Approximate values: calculated results with some random noise added.

Turning to Ir-vacancy-assisted migration of Ir-site Mn in iridium, the approximate r2SCAN activation energy of diffusion amounts to about 4.15 eV.
We report the approximate HSE06 + SOC electron barrier from the first layer into the second for an In0.125Al0.625Ga0.25N/GaN heterostructure, pseudomorphic on GaN(0001) as about -0.46 eV.
In approximate r2SCAN, the energy relative to the main interface site (in place of Ge, in the second atomic layer of Si0.5Ge0.5) associated with S_Ge or S_Si at the Si0.5Ge0.5/Ge(001) heterointerface (areal density 1.55 × 10¹⁴ cm⁻²) (remark: the alloy is an ordered stand-in) is about 0.0 eV.
This section concerns an Al atom occupying a Ga lattice site paired with a N atom occupying an O lattice site in β-gallium(III) oxide (C2/m, No. 12) (remark: Al_Ga–N_O(+4) has rearranged away from the named sites; Al_Ga–N_O(+3) has rearranged away from the named sites; the host may rearrange around Al_Ga–N_O(+4)), whose transition level above valence band (+4/+3) in approximate r2SCAN is -0.3 eV.
Method: approximate r2SCAN+rVV10; property: work of separation; structure: orthorhombic In4Te3(100)/tetragonal MgF2(100); value: 0.3 J/m².
This section concerns cubic TiRu(110)/hexagonal NbN(10-10), whose work of separation in approximate r2SCAN+rVV10 is about 3.1 J/m².
Within the approximate HSE06 approximation, the binding energy (positive if they attract) (P_Si(+1) + F_i(+1) → P_Si–F_i(+2)) for a P atom occupying a Si lattice site paired with F in an interstitial position in zinc-blende Si0.5Ge0.5 (compositionally ordered alloy) (remark: P_Si–F_i(+2) can rearrange into a lower defect; P_Si(+1) can rearrange into a lower defect; F_i(+1) can rearrange into a lower defect; F_i can rearrange into a lower defect) takes the value about -0.50 eV.
[approximate r2SCAN (VASP, relaxed, k points: 3)] The shift of the electron barrier for the B dopant occupying Si site 1 in the amorphous Ti0.50Si0.50 contact film on Si (wide sample 4, neighboring atoms: 2 Ti and 4 Si) is about -0.04 eV.
Density functional theory with approximate HSE06 puts the binding energy (positive if they attract) (Fermi level at the valence band's top) for a Zn atom occupying a Cu lattice site paired with a vacancy on the Cu sublattice in cuprite (copper(I) oxide) (remark: the host may rearrange around v_Cu(0)) at about 1.21 eV.
The table lists the approximate r2SCAN (VASP, relaxed) shift of the electron barrier for the Si/amorphous Hf0.50Si0.50 interface (sample 3) with In in place of Si at site 1 of layer 2 (neighboring atoms: 1 Hf and 4 Si) as -0.1 eV.
For an As atom occupying a Si lattice site paired with F in an interstitial position in 4H-silicon carbide, the binding energy (positive if they attract) (As_Si(+1) + F_i(-1) → As_Si–F_i(0)) at the approximate HSE06 level of theory is about 0.49 eV.
Result for N on O's site next to Zr on Al's site in alpha-Al2O3 (R-3c), approximate r2SCAN level, lowest energy found relative to the nearest pair (charge 0, 4.33 Å apart): about 0.5 eV.
The approximate HSE06 prediction for the segregation energy (from the interior of GaN) of Sn in place of Ga or In at the interface of In0.25Ga0.75N on GaN(0001) (2.85×10¹⁴ per cm²) is -0.25 eV.
This section concerns an In atom occupying a Ga lattice site paired with a P atom occupying a N lattice site in gallium(III) nitride, whose transition level above valence band (+1/0) in approximate HSE06 is 0.82 eV.
The work of separation that approximate r2SCAN+rVV10 assigns to β-Ta2N(0001)/hexagonal GaS(0001) (remark: this method failed a lab check: work of separation) is 1.97 J/m².
The short answer is that the approximate PBE0 transition level above valence band (0/-2) for interstitial O in hexagonal La2O3 (P-3m1) is 2.55 eV.
We consider a Mg atom occupying a Zr lattice site paired with a Si atom occupying a Zr lattice site in monoclinic zirconium dioxide (P21/c, No. 14) (remark: the host may rearrange around Mg_Zr–Si_Zr(0)), for which the approximate HSE06 metastable transition level below conduction band (0/-1) is 3.52 eV.
Applied to a F atom occupying an O lattice site paired with a vacancy on the Ge sublattice in rutile germania (remark: F_O–v_Ge can rearrange into a lower defect), approximate r2SCAN gives the lowest energy found relative to the nearest pair (charge -3, 4.33 Å apart) as 1.49 eV.
